Surrogate-model predictions

When the Ta-In pair ($\mathrm{Ta_{Al}}$–$\mathrm{In_{Al}}$) in rhombohedral lanthanum aluminate (R-3c, rhombohedral) is calculated with ML-predicted HSE06 hybrid DFT, the binding energy (energy cost of separating the pair) for neutral pair from neutral constituents is 0.15 eV.
When Cu on Hf's site next to P on Hf's site in monoclinic HfO2 (P21/c) is calculated with estimated HSE06 hybrid DFT (remark: shallow levels aren't counted), the (4-/6-) CTL below the CBM is 0.04 eV.
We ran surrogate HSE06 hybrid DFT on the O-C pair ($\mathrm{O_{Cu}}$–$\mathrm{C_{Cu}}$) in cuprous oxide (Pn-3m, cubic) and found that its binding energy (energy cost of separating the pair) for neutral pair from neutral constituents is 1.77 eV.
We ran ML-estimated HSE06 hybrid DFT on the Ta-Sc pair ($\mathrm{Ta_{Si}}$–$\mathrm{Sc_{C}}$) in 4H-silicon carbide and found that its binding energy (energy cost of separating the pair) for Fermi energy at mid-gap is 1.39 eV.
When the H-Si pair ($\mathrm{H_{i}}$–$\mathrm{Si_{O}}$) in theta-alumina is calculated with estimated HSE06 hybrid DFT (remark: shallow levels aren't counted), the (1+/0) CTL above the VBM is 3 eV.
When the Si-S pair ($\mathrm{Si_{Ge}}$–$\mathrm{S_{O}}$) in hexagonal germanium dioxide is calculated with estimated HSE06 hybrid DFT, the binding energy (energy cost of separating the pair) for Fermi energy at mid-gap is -0.41 eV.
We ran ML-HSE06 hybrid DFT on the Te-Lu pair ($\mathrm{Te_{As}}$–$\mathrm{Lu_{Al}}$) in B3 aluminum arsenide and found that its binding energy (energy cost of separating the pair) for ($\mathrm{Lu_{Al}}$-$\mathrm{Te_{As}}$)$^{1+}$ from $\mathrm{Lu_{Al}}^{0}$ + $\mathrm{Te_{As}}^{1+}$ is 0.08 eV.
When $\mathrm{W_{i}}$ migration in monoclinic zirconia (P2$_1$/c, monoclinic) (charge state +3) is calculated with surrogate r2SCAN meta-GGA, the migration barrier is 2.62 eV.
When $\mathrm{Cr_{i}}$ migration in rutile titanium dioxide (P4$_2$/mnm, tetragonal) (charge state +2) is calculated with estimated r2SCAN meta-GGA, the migration barrier is 1.76 eV.
We ran surrogate HSE06 hybrid DFT on Te on As's site next to interstitial N in CuAu-I ordered InGaAs2 (P-4m2) (an ordered alloy) and found that its binding energy (energy cost of separating the pair) for ($\mathrm{Te_{As}}$-$\mathrm{N_{i}}$)$^{0}$ from $\mathrm{Te_{As}}^{1+}$ + $\mathrm{N_{i}}^{1-}$ is 0.53 eV.
When a vanadium interstitial neighboring Al incorporated on the Sn sublattice in rutile tin dioxide (P4$_2$/mnm, tetragonal) is calculated with ML-estimated HSE06 hybrid DFT, the binding energy (energy cost of separating the pair) for neutral pair from neutral constituents is 3.12 eV.
When C on F's site next to Mo on Ca's site in CaF2 (Fm-3m) is calculated with ML-HSE06 hybrid DFT (remark: shallow levels aren't counted), the (2-/3-) CTL below the CBM is 0.24 eV.